Estimated by a model fitted to DFT

Crystal & Space group & System & Functional & Result \\
\hline
monoclinic HfO2 & - & first-neighbour pair formed by a single Mg atom replacing Hf and Cd occupying one Hf site & ML-predicted HSE06 & binding energy (positive if they attract) (Cd_Hf(-1) + Mg_Hf(0) → Cd_Hf–Mg_Hf(-1)) 1.02 eV \\
4H-SiC & - & nearest-neighbor pair of substitutional Ca on the Si sublattice and Al replacing a Si atom & surrogate HSE06 & binding energy (positive if they attract) (Al_Si(-1) + Ca_Si(0) → Al_Si–Ca_Si(-1)) 0.17 eV \\
wurtzite GaN & P63mc & substitutional C on the Ga site with Ga at an interstitial site as its nearest neighbour & estimated HSE06 & pair binding energy for a Fermi level at the conduction band's bottom 4.29 eV \\
bixbyite Y2O3 & - & chlorine atom at an interstitial site beside an arsenic atom occupying an yttrium site & estimated HSE06 & defect-pair binding energy for As_Y(+2) + Cl_i(-1) → As_Y–Cl_i(+1) 1.5 eV \\
diamond cubic Si & Fd-3m & complex of phosphorus on the silicon site and an extra, interstitial hydrogen atom & ML-predicted HSE06 & binding energy (Fermi level at mid-gap) 0.5 eV \\
α-Al2O3 & R-3c & Ni at an interstitial site directly beside Co at an interstitial site & ML-HSE06 & binding energy (positive if they attract) (Co_i(+3) + Ni_i(+2) → Co_i–Ni_i(+5)) -1.87 eV \\
α-quartz GeO2 & - & nearest-neighbor pair of substitutional S on the O sublattice and a P_O substitution & ML-estimated HSE06 & binding energy (Fermi level at the conduction band's bottom) 0.5 eV \\
monoclinic ZrO2 & - & N at an interstitial site immediately neighbouring one Mg atom in place of a host Zr atom & ML-predicted HSE06 & fixed-charge binding energy for Mg_Zr(-2) + N_i(+1) → Mg_Zr–N_i(-1) 1.26 eV \\
aluminium nitride (AlN) & - & complex formed by vanadium in an interstitial position and Hf substituting for Al & ML-predicted hybrid DFT (HSE06) & E$_{bind}$ for E$_F$ = E$_v$ + E$_g$/2 (positive means attraction) -0.06 eV \\
diamond & - & Mo on C's site next to Pt on C's site & ML-estimated HSE06 & binding energy in the neutral charge state 4.76 eV \\
ZnTe & F-43m & interstitial F and Ta occupying one Zn site side by side & ML-predicted HSE06 & binding energy of the neutral pair 2.11 eV \\
rhombohedral LaAlO3 & - & Ca-on-La substitution with the Li_La substitutional defect as its nearest neighbour & ML-predicted HSE06 & binding energy when E_F lies at the valence band's top 0.61 eV \\
α-quartz SiO2 & - & complex of C in place of one O atom and Ga at an O site & ML-predicted HSE06 & binding energy (positive if they attract) (C_O(-2) + Ga_O(-1) → C_O–Ga_O(-3)) -0.54 eV \\
zinc-blende GaAs & - & complex of a W atom occupying a Ga site and an extra, interstitial Cl atom & ML-estimated HSE06 & pair binding energy at total charge +2 0.64 eV \\
cubic BAs & - & Si on B's site next to interstitial Mn & surrogate HSE06 & defect-pair binding energy for Si_B(+1) + Mn_i(+1) → Si_B–Mn_i(+2) -0.44 eV \\
beta-Ga2O3 & C2/m & one F atom in place of a host O atom and substitutional La on the Ga site side by side & ML-estimated HSE06 & binding energy (positive if they attract) (Fermi level at mid-gap) 0.25 eV \\
bixbyite In2O3 & Ia-3 & interstitial Ni beside an extra, interstitial K atom & ML-estimated HSE06 & energy gain upon K_i(+1) + Ni_i(0) → K_i–Ni_i(+1) 0.08 eV \\
bixbyite Sc2O3 & - & complex of a Hf_Sc substitution and interstitial Ni & ML-estimated HSE06 & binding energy for Hf_Sc(+1) + Ni_i(+2) → Hf_Sc–Ni_i(+3) -0.52 eV \\
β-Si3N4 & - & Cd on Si's site next to Ge on Si's site & estimated HSE06 & association energy for Cd_Si(-2) + Ge_Si(-2) → Cd_Si–Ge_Si(-4) -1.4 eV \\
B4 ZnO & - & B at a Zn site next to a Zn vacancy & ML-estimated HSE06 & association energy for B_Zn(+1) + v_Zn(0) → B_Zn–v_Zn(+1) 0.75 eV \\
MgO & Fm-3m & P on O's site next to interstitial K & ML-predicted HSE06 & neutral complex dissociation energy 4.36 eV \\